ZrFeNbPt (P4mm, tetragonal) by ML-r²SCAN -> interband contribution to ε_2 at 0.5 eV 86